Co<sub>2</sub>Ga<sub>4</sub>La<sub>3</sub> in C2/m; ML-r2SCAN; formation energy per atom: -0.5 eV per atom
Ag<sub>3</sub>MnScZr in R3m, (10-11) face; ML-r2SCAN; H adsorption energy (r2SCAN): -0.8 eV
Al<sub>2</sub>Co in Amm2, vacancy-mediated Al self-diffusion, path: the easiest; ML-r2SCAN on a learned potential's paths; activation barrier for hopping: 0.5 eV
CaIn<sub>2</sub>MgSc<sub>2</sub> in P-3m1; ML-r2SCAN; intraband plasma frequency: 2.2 eV
Mg<sub>3</sub>NF<sub>3</sub>(100) [Pm-3m]/GeSe(100) [Pnma] interface; ML-r2SCAN+rVV10 with HSE06 band edges; band offset VBM(Mg<sub>3</sub>NF<sub>3</sub>) − VBM(GeSe): -2.0 eV
ordered CsLiTiTl<sub>2</sub>Te<sub>0.5</sub>Se<sub>4.5</sub> in P2<sub>1</sub>/m; ML-r2SCAN+rVV10; conduction-band effective mass: 3 m0
ordered Co<sub>2</sub>Ge<sub>0.5</sub>Si<sub>0.5</sub> in P3m1; ML-r2SCAN; bulk elastic modulus: 203 GPa
cubic perovskite strontium metasilicate, Pt dopant on a Sr site, in the growth that favours it most; ML-r2SCAN with HSE06 band edges (remark: further charges may be stable); defect formation energy E^f for a mid-gap Fermi level: 2.9 eV
amorphous Hf<sub>15</sub>La<sub>11.5</sub>Mg<sub>6.7</sub>Sr<sub>6.3</sub>O<sub>60.4</sub>; ML-r2SCAN+rVV10 (remark: a learned potential made the glass); formation energy relative to the pure elements: -3.6 eV per atom
Fm-3m AcH2(111) on I-42m Cu2CdSnS4(001); ML-r2SCAN+rVV10 with HSE06 band edges (remark: this method failed a lab check); electron Schottky barrier: 0.3 eV
ordered TbHo<sub>3</sub>Te<sub>2</sub>Se<sub>1.5</sub>S<sub>0.5</sub> in Cmme, neutral S vacancy, S-rich; ML-r2SCAN; E<sub>form</sub>: 4.7 eV
amorphous zirconium-antimony-tellurium-selenium (10 at.% Zr, 15 at.% Sb, 41 at.% Te and 34 at.% Se); ML-r2SCAN (remark: a learned potential made the glass); static dielectric constant ε<sub>0</sub>: 30
AsNiRu in F-43m; ML-r2SCAN; intrinsic resistivity at 300 K: 6 μΩ·cm
CdS<sub>2</sub> in Pa-3, (100) face; ML-r2SCAN; ionization energy: 5.2 eV
amorphous Mn59Al41 oxide; ML-r2SCAN with HSE06's shift (remark: a learned potential made the glass; this method failed a lab check); predicted Tauc optical gap: 3.7 eV
BaPbV2O7 in P21/c; ML-r2SCAN; high-frequency dielectric constant ε<sub>∞</sub>: 4.0